Output of a DFT surrogate for known or invented materials:

Crystal  Symmetry  System  Theory  Remark  Result
trigonal Mg2HgTe3  P31  -  ML-r2SCAN+rVV10  -  conduction-band effective mass 0.181 m0
orthorhombic Sr3MoN4  Pbca  -  ML-r2SCAN meta-GGA  -  ΔH_f -1.12 eV/atom
W3N deposited on ZrO2  -  -  ML-r2SCAN meta-GGA  a learned potential made the glass  unrelaxed W_ad 2.70 J m⁻²
amorphous Bi45Al25S23W7 oxide  -  -  ML-r2SCAN meta-GGA  a learned potential made the glass  ε(0) 15.0
amorphous Si98Ta2 oxide  -  -  an ML model of a learned potential  -  ρ 2.28 g/cm³
Mg2ZnMoO6  R3  -  ML-HSEsol  -  predicted energy band gap 3.66 eV
monoclinic Ca2SnPdO6  P21/c  -  ML-r2SCAN+U  without LO-TO splitting  highest phonon wavenumber at q = 0 (without LO–TO splitting) 697 cm⁻¹
monoclinic SSe(001) surface  P21/c  from the bulk band edges  ML-r2SCAN+rVV10  -  ionisation energy 5.41 eV
Ba8Ga3Ir8O  P31m  -  ML-r2SCAN meta-GGA  -  ΔH_f -0.56 eV/atom
Zn0.8Si0.2O1.2/InAs interface  -  -  ML-r2SCAN with hybrid band edges  a learned potential made the glass; this method failed a lab check  ΔE_c (Zn0.8Si0.2O1.2 relative to InAs) 1.71 eV
amorphous silicon zirconium calcium aluminum oxynitride (Zr/(Si+Zr+Ca+Al) = 0.17, Ca/(Si+Zr+Ca+Al) = 0.1, Al/(Si+Zr+Ca+Al) = 0.09, N/(N+O) = 0.1)  -  -  ML-r2SCAN with HSE06's shift  a learned potential made the glass; this method failed a lab check  predicted Tauc optical gap 5.07 eV
tetragonal Ca2NiMoO6(100) surface  I4/m  from the bulk band edges  ML-r2SCAN+U  -  ionisation energy 6.53 eV
Y5AgS4  C2/m  -  ML-r2SCAN meta-GGA  -  elastic shear modulus 45.8 GPa
1L GeSe contacted by Cd(0001)  -  -  ML-r2SCAN+rVV10  -  work per unit area to rigidly separate the interface 0.55 J m⁻²
monoclinic CdZnSe2  Cm  vanadium substitutional on Zn  ML-HSE06 hybrid DFT  further charges may be stable  ε(1+/0) − E_v 1.23 eV
mullite-type Bi2Al4O9  -  Pb_Bi  ML-r2SCAN with HSE06 band edges  further charges may be stable  ε(0/1-) − E_v 1.25 eV
Co(0001) on ZnO(10−10) (wurtzite structure)  -  -  ML-r2SCAN+rVV10 with HSE06 band edges  -  Schottky barrier to the conduction band 0.14 eV
orthorhombic Na3Ca6Sc4HSeO16  Cmmm  -  ML-r2SCANh  -  static ε_r 14.2
amorphous Si61Mg16Y16Ti7 oxide  -  -  ML-r2SCAN meta-GGA  a learned potential made the glass  energy of formation per atom -3.08 eV/atom
a-Sb0.18P0.07Se0.75  -  -  ML-r2SCAN meta-GGA  a learned potential made the glass  ε(0) 17.0
tetragonal Ag2PbZnS4(100) surface  I-4  -  ML-r2SCAN+rVV10  -  surface formation energy 0.58 J m⁻²
ZnInGaSe2Te2  C2  -  ML-r2SCAN meta-GGA  -  K_0 34.5 GPa
orthorhombic K2SrTaO4F  Cmcm  -  ML-r2SCAN meta-GGA  -  predicted energy band gap 4.61 eV
CoCuGe  P4/nmm  -  ML-HSE06 hybrid DFT  -  predicted energy band gap 0.00 eV
GaAsSb (Sb fraction 0.75)/InAlAs (In fraction 0.8125), (001) orientation, at the in-plane lattice constant of InP  -  -  ML-HSE06+SOC  this method failed a lab check  ΔE_c (In0.8125Al0.1875As relative to GaAs0.25Sb0.75) -0.54 eV
tetragonal Sc3Co5B2  P4/mbm  -  ML-r2SCAN meta-GGA  -  ΔH_f -0.38 eV/atom
amorphous Si45Sr44B11 oxynitride with 55% N  -  -  ML-r2SCAN+rVV10  a learned potential made the glass  Young's modulus 81 GPa
tetragonal SrCoGa6(112) surface  P4/mmm  -  ML-r2SCAN meta-GGA  -  work function 4.07 eV
cubic Mn2PtGe  F-43m  -  ML-r2SCAN meta-GGA  -  bulk resistivity at room temperature 58 μΩ-cm
tetragonal LaTaVGe2  I-4m2  -  ML-r2SCAN meta-GGA  -  intraband plasma frequency 2.60 eV
In0.8125Al0.1875As0.5625P0.4375/InGaP (In fraction 0.625), (001) orientation, at the in-plane lattice constant of InP  -  -  ML-HSE06+SOC  this method failed a lab check  ΔE_c (In0.625Ga0.375P relative to In0.8125Al0.1875As0.5625P0.4375) 0.11 eV
orthorhombic SnS (tin monosulfide)  Pnma  (100) surface  ML-r2SCAN meta-GGA  -  ionisation energy 4.73 eV